monoclinic Al11B11P4S3 [#10], point defect Co(B) | an ML model of the study of a defect (r2SCAN, against HSE06's band edges) (remark: further charges may be stable) | energy of formation of the defect with the Fermi energy at the gap centre, in the growth limit that favours it: 2.43 eV
calcium in palladium at 550 K | ML-r2SCAN | ΔG_seg (bulk → GB): -0.58 eV
MgWO4 [I41/a], Mg migration by the vacancy mechanism, charge: 2, path: the easiest | ML-HSE06 on a learned potential's paths | activation energy for migration: 1.43 eV
BeTe (001)/HfNi2Ga interface | ML-r2SCAN with HSE06 band edges (remark: this method failed a lab check) | electron barrier height: 1.85 eV
Nb(110) on YAlO3(010) (orthorhombic perovskite structure) | ML-r2SCAN+rVV10 (remark: this method failed a lab check) | interface separation energy: 2.67 J m-2
tetragonal NiLa2O2(105) slab [#139] | ML-r2SCAN | work function: 2.31 eV
cubic tantalum monoboride [#215] | ML-r2SCAN | predicted band gap: 0.00 eV
Ti3Co2 [P4/mmm], (113) surface | ML-r2SCAN+rVV10 | surface energy: 2.56 J m-2
monoclinic SnGa5Y17EuO36 [#8] | ML-r2SCAN | G-modulus: 64 GPa
amorphous arsenic-selenium-sulfur (29 at.% As, 50 at.% Se and 21 at.% S) | an ML model of a learned potential | mass density (ρ): 3.79 g/cm³
amorphous La/Mg-doped Nb2O5 (14 cation % La and 6 cation % Mg) | ML-r2SCAN with HSE06's shift (remark: a learned potential made the glass; this method failed a lab check) | predicted optical band gap E_g from the Tauc plot: 4.27 eV
Cu3Au (111)/Zr-ended SrZrO3 (101) (orthorhombic perovskite type) | ML-r2SCAN+rVV10 with HSE06 band edges | electron barrier height: 2.16 eV